Machine-learning estimates, not calculations

We ran ML-estimated r²SCAN+rVV10 on F-43m NbRuSb(100) on Pnnm FeAs2(101) and found that its work of separation is 2.7 J/m².
We ran ML-estimated r²SCAN+rVV10 on P63/mcm Y5Ge3(0001) on Pnnm PtGe2(110) and found that its work of separation is 2.7 J/m².
We ran ML-estimated r²SCAN+rVV10 on α-Th(111) on cubic KBr(100) (remark: this method failed a lab check: work of separation) and found that its work of separation is 0.3 J/m².
When a film of Pb(111) on ZnO(11−20) is calculated with ML-estimated r²SCAN+rVV10 (remark: this method failed a lab check: a work of adhesion's change between two substrates), the work of separation is 0.7 J/m².